Estimates for ideal, clean interfaces

crystal	functional	remark	work per unit area to separate the interface into two free surfaces [J/m²]
cubic Cs2GeF6(111) covered by InSe(0001) [P63/mmc]	estimated r2SCAN+rVV10	-	0.15
orthorhombic SrGd2O4(001) covered by cubic Li(110)	estimated r2SCAN+rVV10	this method failed a lab check: work of separation	1.2